formula	theory	remark	volumetric mass density [g/cm3]
glassy (B2O3)0.61(La2O3)0.26(Al2O3)0.13	ML-r2SCAN+rVV10	a learned potential made the glass	3.8
melt-quenched amorphous Co62Hf12B26	ML-r2SCAN	a learned potential made the glass	9.6
glassy (Ta2O5)0.399(SiO2)0.601	ML-r2SCAN+rVV10	a learned potential made the glass	5.3
glassy Al11Ge21Se68	ML-r2SCAN+rVV10	a learned potential made the glass	4.1